The numbers that follow are not calculations or measurements: all are machine-learned estimates of what the specified method would give. Some random noise has been added.

System: SiGe, ordered as zinc blende (the real alloy is random) containing the Se_Si substitutional defect and the Cu interstitial as nearest neighbours; functional: estimated HSE06; neutral-state binding energy: 0.39 eV.
We report the estimated HSE06 pairing energy (isolated neutral defects minus neutral pair, positive if bound) for the nearest-neighbour pair of Cl substituting for O and a single S atom replacing O in α-Al2O3 as 0.01 eV.
For BaO-ended cubic perovskite-type BaZrO3(001) coated with Ru(0001), with H impurities at 1.3e15 cm⁻² at the boundary (remark: not checked against measurements), we find the estimated r2SCAN work of separation to be about 0.8 J/m².
The value we adopt for the estimated HSE06 interstitial binding energy (relative to the existing neutral cluster and a distant neutral interstitial, positive if bound) of Zr at an interstitial site added to a vacancy decorated with one Mg on adjacent substitutional sites in silicon is 2.87 eV.
In this work, the interstitial binding energy (relative to the existing neutral cluster and a distant neutral interstitial, positive if bound) for a vacancy with three Ge on neighbouring lattice sites in silicon with an interstitial Ti atom attached at the estimated HSE06 level is about 2.7 eV.
According to estimated HSE06, the pair binding energy (energy of the isolated neutral defects minus that of the neutral pair) for one Se atom in place of a host O atom and F substituting for O side by side in polar orthorhombic HfO2 equals -0.10 eV.
At the estimated HSE06 level, the neutral-pair binding energy for a pair of adjacent defects in SiGe, ordered as zinc blende (the real alloy is random) comprising a single Re atom replacing Si and one P atom in place of a host Si atom is 1.4 eV.
This section concerns one N atom in an interstitial position placed at the Ca-on-SiGe(001) interface (remark: an idealized interface), whose bulk-to-interface transfer energy (dopant energy at the best interface site minus that in the semiconductor) in estimated r2SCAN is -3.6 eV.
According to estimated HSE06, the binding energy (neutral pair relative to its separate neutral parts, positive if bound) for the centre in GaP (F-43m) resulting from the capture of the vanadium interstitial by a single Ga vacancy equals 5.1 eV.
If you need the pair binding strength (energy by which the neutral pair lies below its separate neutral constituents) for the nearest-neighbour configuration of a substitutional Mg atom and substitutional Co on the Si site in Si, estimated HSE06 gives about 1.3 eV.
Applied to a layer of Cu(001) on a substrate of baddeleyite-type ZrO2(-111) with 5.6e14 H atoms per square centimetre sandwiched between them (remark: this method failed a lab check: a work of adhesion's change between two substrates), estimated r2SCAN+rVV10 gives the relaxed film-substrate work of separation as 1.1 J/m2.
